Source of all values: a machine-learned model estimating the named method's output, not calculations or measurements. Some random noise has been added.

With exchange and correlation described by ML-r2SCAN+rVV10, the interfacial work of separation for tin(100) bonded to lithium fluoride (001) (rock salt type) with F at 0.88 monolayer coverage in between (remark: this method failed a lab check: a work of adhesion's change between two substrates) is 0.3 J/m2.
With the ML-r2SCAN meta-GGA functional, the relaxed work of adhesion for lithium gallate (010) (β-NaFeO2 type) coated with nickel(001), with 1.3e15 N atoms per square centimetre at the boundary (remark: not checked against measurements) works out to 0.4 J/m2.
With the ML-r2SCAN meta-GGA functional, the relaxed separation energy per unit area for Al3Sc(111) on titanium disilicide (010) (C49 structure) with 10.6 atoms of Mn per square nanometre trapped beneath the film (remark: not checked against measurements) works out to about 2.78 J/m2.
When tantalum(110) on yttrium tantalate (010) (M′-fergusonite type) with 9.3e14 atoms/cm² of Mn between them (remark: not checked against measurements) is treated with ML-r2SCAN meta-GGA, the relaxed film-substrate work of separation is about 1.29 J/m2.
Modelling silver(001) on dimolybdenum carbide (111) (ζ-Fe2N type) with H impurities at 1.3e15 cm⁻² between them (remark: this method has passed no lab check, and failed one on pairs that react) with ML-r2SCAN+rVV10, one finds that the relaxed interfacial work of separation is 1.45 J/m2.
Applied to strontium(001) on titanium carbide (001) (rock salt type) with 13.4 C atoms per square nanometre trapped beneath the film (remark: not checked against measurements), ML-r2SCAN meta-GGA gives the relaxed work of separation (cost per unit area of detaching the film, with the impurity on the more favourable face) as about 1.0 J/m2.
Our ML-r2SCAN meta-GGA estimate of the relaxed interfacial work of separation for potassium(110) in contact with Ti-terminated Ti2AlN(0001) (211 MAX type) across an interface containing B at a coverage of 1.50 ML (remark: not checked against measurements) is 1.35 J/m2.
